Surrogate-model predictions

{"formula": "wurtzite GaN", "sg": "#186", "case": "Li substitutional on Ga complexed with a Ba substitutional on Ga", "xc": "ML-predicted HSE06 hybrid DFT", "complex binding energy for Fermi level at the valence band maximum (> 0 is attractive) [eV]": 2.12}
{"formula": "3C-SiC", "case": "N substitutional on C complexed with a Cl substitutional on C", "xc": "ML-HSE06 hybrid DFT", "remark": "shallow levels aren't counted", "(4+/3+) defect level above the top of the valence band [eV]": 0.85}
{"formula": "2H-MoS2", "case": "Ta substitutional on Mo complexed with a Sr substitutional on Mo", "xc": "ML-predicted HSE06 hybrid DFT", "remark": "shallow levels aren't counted", "(2-/3-) defect level above the top of the valence band [eV]": 1.24}
{"formula": "InGaZnO4", "sg": "P2/m", "case": "Zn on Ga's site next to a vacancy of Zn, an ordered alloy", "xc": "ML-HSE06 hybrid DFT", "remark": "shallow levels aren't counted", "(2-/3-) defect level above the top of the valence band [eV]": 1.67}
{"formula": "CuAu-I ordered InGaAs2", "sg": "#115", "case": "In monovacancy complexed with a N substitutional on As, compositionally ordered alloy", "xc": "ML-estimated HSE06 hybrid DFT", "remark": "shallow levels aren't counted", "(-/2-) defect level above the top of the valence band [eV]": 0.38}
{"formula": "monoclinic ZrO2", "sg": "#14", "case": "N at an interstitial site complexed with Co at an interstitial site", "xc": "surrogate HSE06 hybrid DFT", "complex binding energy for (Co(i)–N(i))• from Co(i)•• + N(i)′ (> 0 is attractive) [eV]": 1.19}
{"formula": "α-Al2O3", "sg": "#167", "case": "Fe at an interstitial site complexed with a Hf substitutional on Al", "xc": "estimated HSE06 hybrid DFT", "complex binding energy for Fermi level at the valence band maximum (> 0 is attractive) [eV]": -1.27}
{"formula": "Ge", "sg": "Fd-3m", "case": "Ti migration by the interstitial mechanism, diamond-cubic, charge +4", "xc": "estimated r2SCAN meta-GGA", "migration barrier [eV]": 1.27}